ML estimates for materials that may not exist:

Y₄MnS₇ (Cm, monoclinic) by ML-r2SCAN+rVV10 shifted to the HSE06 gap → estimated absorption edge offset above Eg 0.769 eV
CsK₁₂Mg₂Hg₂Br₂₁ (Pbam, orthorhombic) by ML-r2SCAN+rVV10 shifted to the HSE06 gap → estimated absorption edge offset above Eg 0.260 eV
KNa2BS3 (Pmmn) by ML-r2SCAN+rVV10 shifted to the HSE06 gap → estimated absorption edge offset above Eg 0.498 eV
BaSO₂ (Pm, monoclinic) by ML-r2SCAN+rVV10 shifted to the HSE06 gap → estimated absorption edge offset above Eg 0.360 eV
BaY₆Co₃Pb₂O₁₅ (Pnma, orthorhombic) by ML-r2SCAN+rVV10 shifted to the HSE06 gap → estimated absorption edge offset above Eg 0.194 eV
Cs₂NaInAs₂ (Ibam, orthorhombic) by ML-r2SCAN+rVV10 shifted to the HSE06 gap → estimated absorption edge offset above Eg 0.181 eV
CdNF (P4₁2₁2, tetragonal) by ML-r2SCAN+U shifted to the HSE06 gap → estimated absorption edge offset above Eg 0.716 eV
Cu₂In₂Zr₃Se₈ (C2/m, monoclinic) by ML-r2SCAN shifted to the HSE06 gap → estimated absorption edge offset above Eg 0.265 eV
PuO3 (Imm2) by ML-r2SCAN shifted to the HSE06 gap → estimated absorption edge offset above Eg 0.129 eV
Sr₃Hf₄V₂O₁₅ (Cm, monoclinic) by ML-r2SCAN+U shifted to the HSE06 gap → estimated absorption edge offset above Eg 0.329 eV
Mg₈Ni₃O₁₂ (P3₁12, trigonal) by ML-r2SCAN+U shifted to the HSE06 gap → estimated absorption edge offset above Eg 0.102 eV
C₁₁H₁₃Br₂N₃Ni (P1̄, triclinic) by ML-r2SCAN+rVV10 shifted to the HSE06 gap → estimated absorption edge offset above Eg 0.174 eV
Sr2AlSnAs (P21/m) by ML-r2SCAN+rVV10 shifted to the HSE06 gap → estimated absorption edge offset above Eg 0.571 eV
AgF₅ (P1, triclinic) by ML-r2SCAN shifted to the HSE06 gap → estimated absorption edge offset above Eg 0.145 eV
Cs₃K₃Li₃Pr₂H₁₅ (P1, triclinic) by ML-r2SCAN shifted to the HSE06 gap (remark: 4f levels left out) → estimated absorption edge offset above Eg 0.160 eV
CsAuBr4 (C2/c) by ML-r2SCAN+rVV10 shifted to the HSE06 gap → estimated absorption edge offset above Eg 0.108 eV